Estimates from a network trained on simulations for known or invented materials (not simulated directly):

Compound	Symmetry	Theory	Incompressibility [GPa]
orthorhombic YbMnSi	Pnma, no. 62	ML-r²SCAN	68
orthorhombic Hf8Sc3Ta21C8	Pmm2, no. 25	ML-r²SCAN	183